Properties predicted by machine learning for known or invented materials (not calculations):

With ML-r²SCAN, we obtain for As1 Ge1 Ir1 [P2_1/c] an interband ε2 (5 eV) of 15.7.
Calculations on ordered ScGa0.5Al0.5 [Pmma] with ML-r²SCAN yield a lowest plasma frequency of 2.94 eV.
With ML-r²SCAN, we obtain for Co5 Hf2 Ta1 [Pbam] an absorption of a small sphere in water (400 to 700 nm) of 9.6 μm²/μm³.
With ML-r²SCAN, we obtain for Ge1 Ni3 O5 [P2_1/c] a hydrostatic bulk modulus of 193 GPa.
With ML-r²SCAN+U, we obtain for CoTiO3 (cobalt metatitanate) [R3c] (300 K) a tunnelling percent of conductivity of 4.7.
Calculations on Ga2 Mn1 Si2 [C2/m] with ML-r²SCAN yield a log moment slope with log volume of 1.47.
Calculations on amorphous GeO2–B2O3–Ta2O5 (86.4 mol% GeO2, 9.1 mol% B2O3, 4.5 mol% Ta2O5) with ML-r²SCAN+rVV10 (remark: a learned potential made the glass) yield a mean coordination of the cations of 4.01.
Calculations on O11 Ra4 V4 [Pm] with ML-r²SCAN+U and HSE06 yield a largest harvesting figure of 1.79 GPa.